Update: ZrSi₀.₇₅Ir₀.₂₅O₄ ML-estimated linear thermal expansion coefficient is 4.6 10⁻⁶/K.
LuBe13 / ML-estimated coefficient of thermal expansion / 9.9 10⁻⁶/K
Ca₃As₂ displays an ML-estimated linear expansion coefficient of 16.1 ×10⁻⁶ K⁻¹.
Key facts about Be₂Si₀.₉₈Ge₀.₀₂O₄
• ML-estimated linear thermal expansivity: 6.5 10⁻⁶/K